Machine-learning estimates, not calculations

| formula | system | method | remark | transition level for +5/+4 relative to the VBM [eV] |
|---|---|---|---|---|
| baddeleyite-type HfO2 | complex of a Cu_i interstitial and a nickel atom at an interstitial site | ML-predicted HSE06 | shallow levels aren't counted | 0.64 |